ML-r2SCAN predicts that a Vac_Si^{0} center in Pd7Mg3Si4 (C2/m) has a vacancy-induced change in total magnetic moment of 0.000 μB.

ML-r2SCAN predicts that a Vac_N^{0} center in WAlSr3N5 (C2/c) has a vacancy-induced change in total magnetic moment of 0.995 μB.

ML-r2SCAN predicts that a Vac_O^{0} center in Pt2PbO6 (C2/m) has a vacancy-induced change in total magnetic moment of 0.002 μB.

ML-r²SCAN+rVV10 gives a Vac_Sc^{0} center in Co2Be3Sc12Te11 (I4/mmm) a vacancy-induced change in total magnetic moment of 0.012 μB.

ML-r2SCAN gives a neutral N vacancy in BeGeN2 (Pmc21) a vacancy-induced change in total magnetic moment of 1.021 μB.

ML-r2SCAN gives a Vac_Mn^{0} center in Hf3NbMnN5 (Cm) a vacancy-induced change in total magnetic moment of 3.875 μB.

ML-r2SCAN predicts that a Vac_Cl^{0} center in PdAg2Cl4 (Cmce) has a vacancy-induced change in total magnetic moment of 0.910 μB.

ML-r²SCAN+U gives a Vac_Cr^{0} center in Mg14Cr13O39H4 (Pm) a vacancy-induced change in total magnetic moment of -3.336 μB.

ML-r²SCANh gives a Vac_Se^{0} center in BiLiSe2 (R-3m) a vacancy-induced change in total magnetic moment of 0.000 μB.

ML-r2SCAN gives a Vac_Cu^{0} center in Cu4Na2S3 (C2/m) a vacancy-induced change in total magnetic moment of 0.001 μB.

ML-r2SCAN gives a Vac_Be^{0} center in BeTa4C3 (P6_3/mmc) a vacancy-induced change in total magnetic moment of 0.001 μB.

ML-r²SCAN+rVV10 gives a Vac_Bi^{0} center in BiDy2Te (Cmcm) (remark: 4f moments left out) a vacancy-induced change in total magnetic moment of -0.003 μB.